{"compound": "TaW2MoB4", "space_group": "Pmm2", "method": "ML-DFT-r2SCAN", "elastic constant (C13) [GPa]": 204}
{"compound": "ZrNi5Al4", "space_group": "P4/mmm, tetragonal", "method": "ML-DFT-r2SCAN", "resistivity times mean free path along worst axis [×10⁻¹⁶ Ω m²]": 13.1}